Properties predicted by machine learning for materials that may not exist (not calculations).

Formula; Space group; Case; Theory; Median heat-carrier lifetime [ps]
ScSb5O14; P-1; 300 K; ML-DFT (r2SCAN); 21.7
SnYMgSiN3; C2/m; 300 K; ML-DFT (r2SCAN); 10.3